However they are worded, all statements below give machine-learned estimates of the named method's results, not calculations or measurements. Some random noise has been added.

For reference, the ML-predicted HSE06 pairing energy (isolated neutral defects minus neutral pair, positive if bound) for the Zn-on-Ge substitution paired with one Bi atom in place of a host Ge atom at nearest-neighbour distance in SiGe (F-43m) is 1.6 eV.
If ML-predicted r2SCAN is used for C on a host lattice site at the interface of Re (hcp) on Si(111) (remark: an idealized interface), the resulting interfacial segregation energy is -0.59 eV.
Using ML-predicted r2SCAN+rVV10, we find that the interfacial work of separation for Ag(111)/α-cristobalite-type SiO2(001) with Zr at a dose of 5.6e14 cm^-2 between film and substrate (remark: this method failed a lab check: a work of adhesion's change between two substrates) is 1.88 J/m2.
The ML-predicted HSE06 prediction for the neutral binding energy (referenced to the two isolated neutral defects, positive if pairing is favoured) of a pair of adjacent defects in SnO comprising Bi substituting for O and one Ti atom in an interstitial position is about 0.6 eV.
If ML-predicted r2SCAN+rVV10 is used for Au(111) bonded to Nb2O5(111) (B-type pentoxide structure) with S at 8.9 atoms per nm² in between (remark: this method failed a lab check: a work of adhesion's change between two substrates), the resulting relaxed work of separation (cost per unit area of detaching the film, with the impurity on the more favourable face) is 0.47 J/m².
This section concerns the nearest-neighbour pair of a vacancy on the O sublattice and the Nb interstitial in wurtzite ZnO (remark: all defects neutral), whose pair binding energy in ML-predicted HSE06 is about 2.05 eV.
Density functional theory with ML-predicted HSE06 puts the binding energy (separated minus paired, all defects neutral) for a defect pair in SiGe, ordered as zinc blende (the real alloy is random) with the Au interstitial next to Se substituting for Si at 1.4 eV.
The dopant segregation energy that ML-predicted r2SCAN assigns to interstitial F at the junction of TaIr3 (relaxed from COD 1538001) and Si(110) (remark: an idealized interface) is about -2.18 eV.
The short answer is that the ML-predicted HSE06 association energy (energy released on pairing, with all species neutral) for C substituting for Ge in the first coordination shell of one Re atom in place of a host Ge atom in Ge is about 0.9 eV.
The ML-predicted r2SCAN functional places the best-site segregation energy (interface minus semiconductor interior) for the Sc/Ge(110) heterointerface hosting interstitial Fe (remark: an idealized interface) at -3.1 eV.
This section concerns the vacancy-centred C2P2V cluster in germanium (remark: all defects neutral), whose total vacancy-dopant binding energy in ML-predicted HSE06 is 3.3 eV.
When the Mn_i defect and the Se_As substitutional defect side by side in zinc-blende GaAs (remark: all defects neutral) is treated with ML-predicted HSE06, the pair binding energy is 0.1 eV.
For reference, the ML-predicted r2SCAN work of separation after relaxation for an overlayer of Pb(001) on Y2SiO5(001) (X2 oxyorthosilicate structure) with B at 5.5 atoms per nm² at the buried interface (remark: not checked against measurements) is 0.6 J/m².
Method: ML-predicted r2SCAN; property: segregation energy (negative when the best interface site is more stable than a site inside the semiconductor); structure: an interstitial W atom sitting between the Ni3Si film and the SiGe(001) surface (remark: an idealized interface); value: -2.9 eV.
